# ML estimates (not simulated directly)

ML-r2SCAN+rVV10 predicts that C6Tl6Cl2NaNO3S (P21/c) has an estimated least direct gap slope with log volume of 2.85 eV.
ML-r2SCAN+rVV10 predicts that Ba2PN3 (Cmce, no. 64) has an estimated least direct gap slope with log volume of -0.83 eV.
ML-r2SCAN+U gives SrBiMnSbO6 (Pc, no. 7) an estimated least direct gap slope with log volume of 5.10 eV.
ML-r²SCAN predicts that LuScO3 (P63cm) has an estimated least direct gap slope with log volume of 0.03 eV.
ML-r2SCAN+U gives Cd4FeTaO8 (Cmmm, no. 65) an estimated least direct gap slope with log volume of -1.53 eV.
ML-r2SCAN+rVV10 gives BiTeS2O8 (C2/m, no. 12) an estimated least direct gap slope with log volume of -0.12 eV.
ML-r²SCAN predicts that Cr4Sb2O9 (C2/c) has an estimated least direct gap slope with log volume of 0.11 eV.
ML-r2SCAN+U gives RbFe2CdO6 (P1, no. 1) an estimated least direct gap slope with log volume of 0.23 eV.
ML-r2SCAN+rVV10 predicts that Ag2GeCdTe4 (Fmm2, no. 42) has an estimated least direct gap slope with log volume of -1.99 eV.
ML-r²SCAN predicts that CsSi (I41/acd) has an estimated least direct gap slope with log volume of -0.88 eV.
ML-r2SCAN+U gives CeMnF6 (R-3, no. 148) an estimated least direct gap slope with log volume of 0.53 eV.
ML-r²SCAN predicts that MgCuI2Cl2 (Pm, no. 6) has an estimated least direct gap slope with log volume of 0.67 eV.
ML-r²SCAN predicts that SrCu4S3 (Cmcm, no. 63) has an estimated least direct gap slope with log volume of 2.08 eV.
ML-r2SCAN+rVV10 gives BaCa2Ga2As4 (C2/m) an estimated least direct gap slope with log volume of 1.16 eV.
ML-r²SCAN predicts that B4As3P (I-42m, no. 121) has an estimated least direct gap slope with log volume of 0.99 eV.